## In₀.₈₁₂₅Al₀.₁₈₇₅As₀.₁₈₇₅P₀.₈₁₂₅/InₓGa₁₋ₓP (x = 0.875) interface, (001) orientation, at the in-plane lattice constant of InP
ML-HSE06 + SOC results
remark: this method failed a lab check
conduction band offset ΔE_c (positive if lower in the first layer): -0.15 eV

## InAs/In₀.₈₇₅Ga₀.₁₂₅As₀.₄₃₇₅P₀.₅₆₂₅ interface, (001) orientation, at the in-plane lattice constant of InP
ML-HSE06 + SOC results
remark: this method failed a lab check
conduction band offset ΔE_c (positive if lower in the first layer): 0.29 eV

## In₀.₄₃₇₅Ga₀.₅₆₂₅As₀.₇₅Sb₀.₂₅/InₓAl₁₋ₓAs (x = 0.375) interface, (001) orientation, at the in-plane lattice constant of GaSb
ML-HSE06 + SOC results
remark: this method failed a lab check
conduction band offset ΔE_c (positive if lower in the first layer): 0.60 eV

## AlAs₁₋ₓSbₓ (x = 0.875)/AlₓGa₁₋ₓSb (x = 0.0625) interface, (110) orientation, at the in-plane lattice constant of GaSb
ML-HSE06 + SOC results
remark: this method failed a lab check
conduction band offset ΔE_c (positive if lower in the first layer): -0.39 eV

## GaAs₁₋ₓPₓ (x = 0.0625)/GaAs₁₋ₓPₓ (x = 0.375) interface, (001) orientation, at the in-plane lattice constant of GaP
ML-HSE06 + SOC results
remark: this method failed a lab check
conduction band offset ΔE_c (positive if lower in the first layer): 0.05 eV

## GaAs/GaSb interface, (001) orientation, at the in-plane lattice constant of In₀.₃₇₅Al₀.₆₂₅As
ML-HSE06 + SOC results
remark: this method failed a lab check
conduction band offset ΔE_c (positive if lower in the first layer): 0.55 eV

## GaAs/In0.375Al0.5Ga0.125As on GaAs(001)
ML-HSE06 + SOC results
remark: this method failed a lab check
conduction band offset ΔE_c (positive if lower in the first layer): 0.14 eV

## In₀.₁₈₇₅Ga₀.₈₁₂₅As₀.₀₆₂₅Sb₀.₉₃₇₅/In₀.₀₆₂₅Al₀.₉₃₇₅P₀.₀₆₂₅Sb₀.₉₃₇₅ interface, (110) orientation, at the in-plane lattice constant of InAs₀.₂₅P₀.₇₅
ML-HSE06 + SOC results
remark: this method failed a lab check
conduction band offset ΔE_c (positive if lower in the first layer): 0.14 eV

## Ge/Al₀.₁₈₇₅Ga₀.₈₁₂₅As₀.₆₂₅P₀.₃₇₅ interface, (110) orientation, at the in-plane lattice constant of Si₀.₅₆₂₅Ge₀.₄₃₇₅
ML-HSE06 + SOC results
remark: this method failed a lab check
conduction band offset ΔE_c (positive if lower in the first layer): 0.28 eV

## AlₓGa₁₋ₓSb (x = 0.9375)/AlₓGa₁₋ₓSb (x = 0.4375) interface, (001) orientation, at the in-plane lattice constant of GaSb
ML-HSE06 + SOC results
remark: this method failed a lab check
conduction band offset ΔE_c (positive if lower in the first layer): -0.07 eV

## In0.5Ga0.5P/Si0.875Sn0.125 on Si(001)
ML-HSE06 + SOC results
remark: this method failed a lab check
conduction band offset ΔE_c (positive if lower in the first layer): -0.39 eV

## Si/Al0.9375Ga0.0625As0.25P0.75 on GaAs(001)
ML-HSE06 + SOC results
remark: this method failed a lab check
conduction band offset ΔE_c (positive if lower in the first layer): 0.35 eV

## MgS0.75Te0.25/AlAs0.5625Sb0.4375 on InP(001)
ML-HSE06 + SOC results
remark: this method failed a lab check
conduction band offset ΔE_c (positive if lower in the first layer): -0.03 eV

## InₓGa₁₋ₓSb (x = 0.25)/InₓGa₁₋ₓSb (x = 0.0625) interface, (001) orientation, at the in-plane lattice constant of GaSb
ML-HSE06 + SOC results
remark: this method failed a lab check
conduction band offset ΔE_c (positive if lower in the first layer): 0.04 eV

## GaAs/Al0.75Ga0.25Sb on In0.125Al0.875Sb(001)
ML-HSE06 + SOC results
remark: this method failed a lab check
conduction band offset ΔE_c (positive if lower in the first layer): 1.34 eV

## InAs/GaAs interface, (001) orientation, at the in-plane lattice constant of AlAs
ML-HSE06 + SOC results
remark: this method failed a lab check
conduction band offset ΔE_c (positive if lower in the first layer): 0.58 eV

## AlAs₁₋ₓPₓ (x = 0.4375)/AlP interface, (001) orientation, at the in-plane lattice constant of GaAs
ML-HSE06 + SOC results
remark: this method failed a lab check
conduction band offset ΔE_c (positive if lower in the first layer): -0.23 eV

## Cd₀.₆₂₅Mg₀.₃₇₅S₀.₇₅Te₀.₂₅/InP interface, (110) orientation, at the in-plane lattice constant of InAs₀.₃₁₂₅P₀.₆₈₇₅
ML-HSE06 + SOC results
remark: this method failed a lab check
conduction band offset ΔE_c (positive if lower in the first layer): -0.21 eV

## AlAs₁₋ₓSbₓ (x = 0.5625)/In₀.₀₆₂₅Al₀.₁₈₇₅Ga₀.₇₅As₀.₈₇₅Sb₀.₁₂₅ interface, (001) orientation, at the in-plane lattice constant of GaAs
ML-HSE06 + SOC results
remark: this method failed a lab check
conduction band offset ΔE_c (positive if lower in the first layer): 0.07 eV

## Hg0.375Zn0.625S/In0.1875Al0.8125As0.4375P0.5625 on GaAs(001)
ML-HSE06 + SOC results
remark: this method failed a lab check
conduction band offset ΔE_c (positive if lower in the first layer): 0.68 eV

## GaAs₁₋ₓSbₓ (x = 0.1875)/ZnS₀.₇₅Se₀.₁₂₅Te₀.₁₂₅ interface, (001) orientation, at the in-plane lattice constant of GaAs
ML-HSE06 + SOC results
remark: this method failed a lab check
conduction band offset ΔE_c (positive if lower in the first layer): 0.17 eV

## Al0.25Ga0.75As0.875P0.125/In0.25Ga0.75As0.625P0.375 on GaAs(001)
ML-HSE06 + SOC results
remark: this method failed a lab check
conduction band offset ΔE_c (positive if lower in the first layer): -0.28 eV

## InₓGa₁₋ₓAs (x = 0.5625)/AlₓGa₁₋ₓSb (x = 0.25) interface, (001) orientation, at the in-plane lattice constant of InAs
ML-HSE06 + SOC results
remark: this method failed a lab check
conduction band offset ΔE_c (positive if lower in the first layer): 1.05 eV

## InₓAl₁₋ₓN (x = 0.3125)/ZnO interface, (101̄0) orientation, at the in-plane lattice constant of GaN
ML-HSE06 + SOC results
remark: this method failed a lab check
conduction band offset ΔE_c (positive if lower in the first layer): -0.20 eV

## Zn₀.₃₁₂₅Mg₀.₆₈₇₅S₀.₈₇₅Se₀.₁₂₅/Zn₀.₁₈₇₅Mg₀.₈₁₂₅S₀.₅₆₂₅Se₀.₄₃₇₅ interface, (001) orientation, at the in-plane lattice constant of Zn₀.₃₁₂₅Mg₀.₆₈₇₅Se
ML-HSE06 + SOC results
remark: this method failed a lab check
conduction band offset ΔE_c (positive if lower in the first layer): 0.02 eV

## In₀.₃₇₅Ga₀.₆₂₅As₀.₈₁₂₅P₀.₁₈₇₅/InₓGa₁₋ₓP (x = 0.375) interface, (001) orientation, at the in-plane lattice constant of GaAs₀.₈₁₂₅Sb₀.₁₈₇₅
ML-HSE06 + SOC results
remark: this method failed a lab check
conduction band offset ΔE_c (positive if lower in the first layer): 0.43 eV

## InₓAl₁₋ₓAs (x = 0.4375)/Hg₀.₄₃₇₅Zn₀.₅₆₂₅S₀.₁₂₅Te₀.₈₇₅ interface, (001) orientation, at the in-plane lattice constant of InP
ML-HSE06 + SOC results
remark: this method failed a lab check
conduction band offset ΔE_c (positive if lower in the first layer): -0.20 eV

## Sn/Si0.5625Ge0.3125Sn0.125 on Si0.25Ge0.75(001)
ML-HSE06 + SOC results
remark: this method failed a lab check
conduction band offset ΔE_c (positive if lower in the first layer): -0.15 eV

## GaAs₁₋ₓPₓ (x = 0.875)/ZnSe interface, (001) orientation, at the in-plane lattice constant of GaAs
ML-HSE06 + SOC results
remark: this method failed a lab check
conduction band offset ΔE_c (positive if lower in the first layer): 0.00 eV

## GaAs₁₋ₓSbₓ (x = 0.75)/In₀.₆₂₅Ga₀.₃₇₅As₀.₅Sb₀.₅ interface, (110) orientation, at the in-plane lattice constant of InAs
ML-HSE06 + SOC results
remark: this method failed a lab check
conduction band offset ΔE_c (positive if lower in the first layer): -0.18 eV

## Al0.75Ga0.25As0.25Sb0.75/Al0.125Ga0.875Sb on In0.125Al0.875Sb(001)
ML-HSE06 + SOC results
remark: this method failed a lab check
conduction band offset ΔE_c (positive if lower in the first layer): -0.28 eV

## Zn0.375Cd0.625S0.0625Se0.9375/AlAs0.5Sb0.5 on InP(001)
ML-HSE06 + SOC results
remark: this method failed a lab check
conduction band offset ΔE_c (positive if lower in the first layer): 0.89 eV